About these data: all values are estimated by a machine-learned model of the named method and are neither calculated nor measured. Some random noise has been added.

For La(111) on CrB-type TaB(111) with a sheet density of 5.9e14 F atoms per cm² trapped beneath the film (remark: this method has passed no lab check, and failed one on pairs that react), ML-estimated r2SCAN+rVV10 gives the relaxed separation work (lower of the values for leaving the impurity on the film or on the substrate) as 2.65 J/m2.
Note on an interface holding 5.7e14 N atoms per square centimetre between Ta(110) and rock salt-type ZrN(001) (remark: this method has passed no lab check, and failed one on pairs that react): relaxed film-substrate work of separation with ML-estimated r2SCAN+rVV10 is 2.5 J/m2.
What does ML-estimated r2SCAN+rVV10 give for the interfacial work of separation of Sb(0001) in contact with Ta-ended Ta2N(0001) (ε-Fe2N structure) across an interface containing 9.0 N atoms per square nanometre (remark: this method has passed no lab check, and failed one on pairs that react)? about 0.2 J/m².
What does ML-estimated r2SCAN give for the relaxed work of separation (impurity left on the energetically preferred surface) of the Os(0001)/delafossite-type PdCoO2(01-12) boundary decorated with Mn at 5.8 atoms per nm² (remark: not checked against measurements)? 1.97 J/m2.
For a system consisting of Pt(001) bonded to SrMoO4(112) (scheelite structure) with a sheet density of 1.2e15 O atoms per cm² in between (remark: not checked against measurements), the ML-estimated r2SCAN interfacial work of separation (both surfaces relaxed, impurity retained by the one that binds it more strongly) is 0.1 J/m2.
This section concerns an interface holding O at a coverage of 0.59 ML between Pt(001) and LiTaO3(10-10) (lithium niobate structure) (remark: this method failed a lab check: a work of adhesion's change between two substrates), whose relaxed interfacial work of separation in ML-estimated r2SCAN+rVV10 is 1.3 J/m2.
In the ML-estimated r2SCAN+rVV10 description of the Ag(111)/SiO2(111) (α-cristobalite structure) interface with 11.4 B atoms per square nanometre (remark: this method failed a lab check: a work of adhesion's change between two substrates), the relaxed separation work is 0.6 J/m2.
